Surrogate-model predictions

the bcc Cs(110)/bcc Na(100) interface was studied in ML-r2SCAN+rVV10, where its work of separation equals 0.2 J/m².
Within ML-r2SCAN+rVV10, the cubic MgPd(110)/rutile IrO<sub>2</sub>(100) interface is found to have a work of separation of 3.4 J/m².
Within ML-r2SCAN+rVV10, P6/mmm CoSn(10-10) on Fm-3m VN(100) is found to have a work of separation of 1.8 J/m².
the rutile RuO<sub>2</sub>(101)/bcc Ta(110) interface was studied in ML-r2SCAN+rVV10, where its work of separation equals 5.4 J/m².
the δ-Ni<sub>2</sub>Si(001)/orthorhombic NiGe(011) interface was studied in ML-r2SCAN+rVV10, where its work of separation equals 2.9 J/m².
Within ML-r2SCAN+rVV10, the monoclinic Y<sub>2</sub>Si<sub>2</sub>O<sub>7</sub>(010)/cubic GeTe(100) interface is found to have a work of separation of 0.7 J/m².
Within ML-r2SCAN+rVV10, I4/mmm WSi2(001) on P63/mmc LiO(10-12) (remark: this method failed a lab check: work of separation) is found to have a work of separation of 6.6 J/m².
Within ML-r2SCAN+rVV10, the β-TeO<sub>3</sub>(0001)/tetragonal MnF<sub>2</sub>(100) interface is found to have a work of separation of 0.9 J/m².